# A fitted model's guesses for real and hypothetical materials

Fr2Bi3Te6 in Immm was studied in ML-r2SCAN+rVV10, where its bulk modulus B_0 equals 27.0 GPa.
amorphous silicon lanthanum oxynitride (La/(Si+La) = 0.11, N/(N+O) = 0.17) was studied in an ML model of a learned potential, where its mass density (ρ) equals 2.88 g/cm3.